BaZr(AsO4)2 (C2/m) by ML-GW (G0W0 from r2SCAN) => predicted smallest direct gap including spin–orbit coupling (SOC) 7.10 eV
NaYTl$_2$Cl$_6$ (R$\bar{3}$, no. 148) by ML-r2SCAN+rVV10 => predicted smallest direct gap including spin–orbit coupling (SOC) 4.50 eV
Sc$_2$CaS$_4$ (Fd$\bar{3}$m, no. 227) by ML-DFT-HSE06 => predicted smallest direct gap including spin–orbit coupling (SOC) 3.08 eV
Pr$_2$SiO$_4$CN$_2$ (P$\bar{1}$, no. 2) by ML-GW (G0W0 from r2SCAN) (remark: 4f levels left out) => predicted smallest direct gap including spin–orbit coupling (SOC) 6.31 eV
Ga$_3$InSe$_5$ (C2, no. 5) by ML-DFT-HSE06 => predicted smallest direct gap including spin–orbit coupling (SOC) 2.33 eV
ScSI (I4/mmm) by ML-r2SCAN+rVV10 => predicted smallest direct gap including spin–orbit coupling (SOC) 1.65 eV
Nd$_3$O$_4$Br (Cmcm, no. 63) by ML-DFT-HSE06 (remark: 4f levels left out) => predicted smallest direct gap including spin–orbit coupling (SOC) 5.43 eV
PdBi$_2$SrO$_6$ (R3, no. 146) by ML-DFT-HSE06 => predicted smallest direct gap including spin–orbit coupling (SOC) 2.21 eV
Hg2GeBr6 (Pmmn) by ML-r2SCAN+rVV10 => predicted smallest direct gap including spin–orbit coupling (SOC) 2.32 eV
KPbInBr6 (P-31c) by ML-DFT-HSE06 => predicted smallest direct gap including spin–orbit coupling (SOC) 3.66 eV
Cu$_2$CaO$_2$ (I4$_1$/amd, no. 141) by ML-DFT-r2SCAN => predicted smallest direct gap including spin–orbit coupling (SOC) 1.82 eV
KCdSbCl6 (P312) by ML-r2SCAN+rVV10 => predicted smallest direct gap including spin–orbit coupling (SOC) 3.42 eV
Fr$_2$MgFeC$_6$N$_6$ (Fm$\bar{3}$m, no. 225) by ML-DFT-HSE06 => predicted smallest direct gap including spin–orbit coupling (SOC) 5.95 eV
Mg$_2$TeS (I$\bar{4}$2d, no. 122) by ML-r2SCAN+rVV10 => predicted smallest direct gap including spin–orbit coupling (SOC) 2.99 eV
La2TeSF2 (P4mm) by ML-DFT-HSE06 => predicted smallest direct gap including spin–orbit coupling (SOC) 1.46 eV
Pt$_2$FrTe$_3$ (R$\bar{3}$m, no. 166) by ML-r2SCAN+rVV10 => predicted smallest direct gap including spin–orbit coupling (SOC) 0.66 eV